# Values estimated by a neural network for possibly hypothetical materials (not simulated directly)

1. β-In0.5Ga1.5O3/β-Al1.5In0.5O3 on β-In0.25Ga1.75O3(001): an ML model of a dielectric-dependent hybrid + SOC (remark: this method failed a lab check) conduction band offset Ec(β-Al1.5In0.5O3) − Ec(β-In0.5Ga1.5O3) 1.1 eV
2. KNbO3–AgSbO3 heterointerface, strained to SrTiO3 (001): an ML model of a dielectric-dependent hybrid + SOC (remark: this method failed a lab check) conduction band offset Ec(AgSbO3) − Ec(KNbO3) -1.4 eV
3. BaxSr1−xTiO3 (x = 0.5)–KNbO3 heterointerface, strained to PbZr0.75Ti0.25O3 (001): an ML model of a dielectric-dependent hybrid + SOC (remark: this method failed a lab check) conduction band offset Ec(KNbO3) − Ec(Ba0.5Sr0.5TiO3) -0.5 eV
4. AgNbO3–PbHfxTi1−xO3 (x = 0.5) heterointerface, strained to LSAT (001): an ML model of a dielectric-dependent hybrid + SOC (remark: this method failed a lab check) conduction band offset Ec(PbHf0.5Ti0.5O3) − Ec(AgNbO3) 1.1 eV
5. CaSnO3–SrSnO3 heterointerface, strained to NdScO3 (001): an ML model of a dielectric-dependent hybrid + SOC (remark: this method failed a lab check) conduction band offset Ec(SrSnO3) − Ec(CaSnO3) -0.3 eV
6. LaxBi1−xGaO3 (x = 0.5)–PbTiO3 heterointerface, strained to BiSc0.75Lu0.25O3 (001): an ML model of a dielectric-dependent hybrid + SOC (remark: this method failed a lab check) conduction band offset Ec(PbTiO3) − Ec(La0.5Bi0.5GaO3) -1.1 eV
7. BaTiO3/Sr0.5Pb0.5TiO3 on SrTiO3(001): an ML model of a dielectric-dependent hybrid + SOC (remark: this method failed a lab check) conduction band offset Ec(Sr0.5Pb0.5TiO3) − Ec(BaTiO3) 0.1 eV
8. SrxPb1−xHfO3 (x = 0.5)–PbZrO3 heterointerface, strained to SrTiO3 (001): an ML model of a dielectric-dependent hybrid + SOC (remark: this method failed a lab check) conduction band offset Ec(PbZrO3) − Ec(Sr0.5Pb0.5HfO3) -0.7 eV
9. KTaxSb1−xO3 (x = 0.25)–NaNbxSb1−xO3 (x = 0.75) heterointerface, strained to SrTiO3 (001): an ML model of a dielectric-dependent hybrid + SOC (remark: this method failed a lab check) conduction band offset Ec(NaNb0.75Sb0.25O3) − Ec(KTa0.25Sb0.75O3) 0.5 eV
10. PbTiO3/CaZr0.25Ti0.75O3 on NdScO3(001): an ML model of a dielectric-dependent hybrid + SOC (remark: this method failed a lab check) conduction band offset Ec(CaZr0.25Ti0.75O3) − Ec(PbTiO3) 0.4 eV
11. PbTiO3–PbHfxGe1−xO3 (x = 0.25) heterointerface, strained to KNb0.5Sb0.5O3 (001): an ML model of a dielectric-dependent hybrid + SOC (remark: this method failed a lab check) conduction band offset Ec(PbHf0.25Ge0.75O3) − Ec(PbTiO3) 0.3 eV
12. β-Al0.5In0.25Ga1.25O3/β-AlIn0.25Ga0.75O3 on β-Al1.25Ga0.75O3(001): an ML model of a dielectric-dependent hybrid + SOC (remark: this method failed a lab check) conduction band offset Ec(β-AlIn0.25Ga0.75O3) − Ec(β-Al0.5In0.25Ga1.25O3) 0.4 eV
13. β-(AlxIn1−x)2O3 (x = 0.75)–β-Al0.25In0.25Ga1.5O3 heterointerface, strained to β-Ga2O3 (010): an ML model of a dielectric-dependent hybrid + SOC (remark: this method failed a lab check) conduction band offset Ec(β-Al0.25In0.25Ga1.5O3) − Ec(β-Al1.5In0.5O3) -0.8 eV
14. SrZrO3/KTa0.75Nb0.25O3 on LaAl0.75Sc0.25O3(001): an ML model of a dielectric-dependent hybrid + SOC (remark: this method failed a lab check) conduction band offset Ec(KTa0.75Nb0.25O3) − Ec(SrZrO3) -2.1 eV
15. NaTaO3–KTaO3 heterointerface, strained to Ba0.5Ca0.5TiO3 (001): an ML model of a dielectric-dependent hybrid + SOC (remark: this method failed a lab check) conduction band offset Ec(KTaO3) − Ec(NaTaO3) -0.4 eV
16. LaAlxLu1−xO3 (x = 0.5)–SrZrxSn1−xO3 (x = 0.75) heterointerface, strained to SrTiO3 (001): an ML model of a dielectric-dependent hybrid + SOC (remark: this method failed a lab check) conduction band offset Ec(SrZr0.75Sn0.25O3) − Ec(LaAl0.5Lu0.5O3) -1.0 eV
17. KTaO3–LaGaxSc1−xO3 (x = 0.25) heterointerface, strained to PbSnO3 (001): an ML model of a dielectric-dependent hybrid + SOC (remark: this method failed a lab check) conduction band offset Ec(LaGa0.25Sc0.75O3) − Ec(KTaO3) 2.6 eV
18. β-(AlxGa1−x)2O3 (x = 0.125)–β-Al0.75In0.5Ga0.75O3 heterointerface, strained to β-Al0.25Ga1.75O3 (−201): an ML model of a dielectric-dependent hybrid + SOC (remark: this method failed a lab check) conduction band offset Ec(β-Al0.75In0.5Ga0.75O3) − Ec(β-Al0.25Ga1.75O3) 0.0 eV
19. KTaO3–LaScO3 heterointerface, strained to Sr0.5Pb0.5ZrO3 (001): an ML model of a dielectric-dependent hybrid + SOC (remark: this method failed a lab check) conduction band offset Ec(LaScO3) − Ec(KTaO3) 2.4 eV
20. La0.5Bi0.5Al0.75Sc0.25O3–BaxSr1−xTiO3 (x = 0.5) heterointerface, strained to NaTa0.75Nb0.25O3 (001): an ML model of a dielectric-dependent hybrid + SOC (remark: this method failed a lab check) conduction band offset Ec(Ba0.5Sr0.5TiO3) − Ec(La0.5Bi0.5Al0.75Sc0.25O3) -1.0 eV
21. β-Al0.25In0.5Ga1.25O3–β-(InxGa1−x)2O3 (x = 0.125) heterointerface, strained to β-Al1.5In0.5O3 (010): an ML model of a dielectric-dependent hybrid + SOC (remark: this method failed a lab check) conduction band offset Ec(β-In0.25Ga1.75O3) − Ec(β-Al0.25In0.5Ga1.25O3) 0.1 eV
22. PbZrxGe1−xO3 (x = 0.25)–SrSnO3 heterointerface, strained to KTaO3 (001): an ML model of a dielectric-dependent hybrid + SOC (remark: this method failed a lab check) conduction band offset Ec(SrSnO3) − Ec(PbZr0.25Ge0.75O3) 0.1 eV
23. PbSnO3–KTaO3 heterointerface, strained to LaInO3 (001): an ML model of a dielectric-dependent hybrid + SOC (remark: this method failed a lab check) conduction band offset Ec(KTaO3) − Ec(PbSnO3) 0.1 eV
24. LaAlO3–AgTaxNb1−xO3 (x = 0.25) heterointerface, strained to BiAl0.25Sc0.75O3 (001): an ML model of a dielectric-dependent hybrid + SOC (remark: this method failed a lab check) conduction band offset Ec(AgTa0.25Nb0.75O3) − Ec(LaAlO3) -2.3 eV